| compound | functional | remark | result |
|---|---|---|---|
| amorphous Ta65Ni20S15 oxide | ML-r2SCAN+rVV10 | a learned potential made the glass | density 6.52 g/cm³ |
| Fm-3m Rb2Te(111) on P4/nmm PbClF(001), fit 2 | ML-r2SCAN+rVV10 with HSE06 band edges | - | valence offset (film less substrate) 3.94 eV |